## Ba0.5Ca0.5Hf0.25Ti0.75O3/potassium tantalate, (001) orientation, at the in-plane lattice constant of PbSnO3
an ML model of a dielectric-dependent hybrid + SOC results
remark: this method failed a lab check
valence band step from KTaO3 to Ba0.5Ca0.5Hf0.25Ti0.75O3: 0.04 eV

## silver tantalate/K0.5Ag0.5Ta0.5Nb0.5O3, (001) orientation, at the in-plane lattice constant of Ba0.5Ca0.5TiO3
an ML model of a dielectric-dependent hybrid + SOC results
remark: this method failed a lab check
valence band step from K0.5Ag0.5Ta0.5Nb0.5O3 to AgTaO3: 0.26 eV

## PbHf0.25Ti0.75O3/strontium stannate, (001) orientation, at the in-plane lattice constant of SrSnO3
an ML model of a dielectric-dependent hybrid + SOC results
remark: this method failed a lab check
valence band step from SrSnO3 to PbHf0.25Ti0.75O3: 1.62 eV

## Ba0.5Pb0.5TiO3/NaTa0.25Sb0.75O3, (001) orientation, at the in-plane lattice constant of SrTiO3
an ML model of a dielectric-dependent hybrid + SOC results
remark: this method failed a lab check
valence band step from NaTa0.25Sb0.75O3 to Ba0.5Pb0.5TiO3: 1.76 eV

## La0.5Bi0.5ScO3/lead titanate, (001) orientation, at the in-plane lattice constant of PbTiO3
an ML model of a dielectric-dependent hybrid + SOC results
remark: this method failed a lab check
valence band step from PbTiO3 to La0.5Bi0.5ScO3: -0.14 eV

## BaTi0.5Ge0.5O3/lanthanum scandate, (001) orientation, at the in-plane lattice constant of BaTi0.5Ge0.5O3
an ML model of a dielectric-dependent hybrid + SOC results
remark: this method failed a lab check
valence band step from LaScO3 to BaTi0.5Ge0.5O3: 0.03 eV

## Sr0.5Ca0.5HfO3/lead hafnate, (001) orientation, at the in-plane lattice constant of SrHf0.5Ge0.5O3
an ML model of a dielectric-dependent hybrid + SOC results
remark: this method failed a lab check
valence band step from PbHfO3 to Sr0.5Ca0.5HfO3: -1.23 eV

## β-Al1.5In0.5O3/β-Al0.25In0.25Ga1.5O3 on β-AlIn0.25Ga0.75O3(001)
an ML model of a dielectric-dependent hybrid + SOC results
remark: this method failed a lab check
valence band step from β-Al0.25In0.25Ga1.5O3 to β-Al1.5In0.5O3: -0.28 eV

## KNbO3/Ba0.5Pb0.5Zr0.75Ge0.25O3 on BaHf0.25Ti0.75O3(001)
an ML model of a dielectric-dependent hybrid + SOC results
remark: this method failed a lab check
valence band step from Ba0.5Pb0.5Zr0.75Ge0.25O3 to KNbO3: -0.49 eV

## lead metastannate/barium titanate, (001) orientation, at the in-plane lattice constant of NdScO3
an ML model of a dielectric-dependent hybrid + SOC results
remark: this method failed a lab check
valence band step from BaTiO3 to PbSnO3: 0.26 eV

## β-Al1.25In0.5Ga0.25O3/β-(Al0.25Ga0.75)2O3, (001) orientation, at the in-plane lattice constant of β-Al1.25In0.25Ga0.5O3
an ML model of a dielectric-dependent hybrid + SOC results
remark: this method failed a lab check
valence band step from β-Al0.5Ga1.5O3 to β-Al1.25In0.5Ga0.25O3: -0.07 eV

## silver antimonate/YSc0.5Lu0.5O3, (001) orientation, at the in-plane lattice constant of BaSnO3
an ML model of a dielectric-dependent hybrid + SOC results
remark: this method failed a lab check
valence band step from YSc0.5Lu0.5O3 to AgSbO3: 0.35 eV

## β-AlGaO3/β-AlIn0.25Ga0.75O3, (010) orientation, at the in-plane lattice constant of β-Al0.75Ga1.25O3
an ML model of a dielectric-dependent hybrid + SOC results
remark: this method failed a lab check
valence band step from β-AlIn0.25Ga0.75O3 to β-AlGaO3: 0.06 eV

## β-Al0.75In0.25GaO3/β-AlGaO3, (−201) orientation, at the in-plane lattice constant of β-Al0.5Ga1.5O3
an ML model of a dielectric-dependent hybrid + SOC results
remark: this method failed a lab check
valence band step from β-AlGaO3 to β-Al0.75In0.25GaO3: 0.29 eV

## Sr0.5Ca0.5ZrO3/Sr0.5Pb0.5TiO3, (001) orientation, at the in-plane lattice constant of LaScO3
an ML model of a dielectric-dependent hybrid + SOC results
remark: this method failed a lab check
valence band step from Sr0.5Pb0.5TiO3 to Sr0.5Ca0.5ZrO3: -1.50 eV

## BaHf0.5Sn0.5O3/Ba0.5Sr0.5ZrO3, (001) orientation, at the in-plane lattice constant of LaGa0.25Sc0.75O3
an ML model of a dielectric-dependent hybrid + SOC results
remark: this method failed a lab check
valence band step from Ba0.5Sr0.5ZrO3 to BaHf0.5Sn0.5O3: -0.07 eV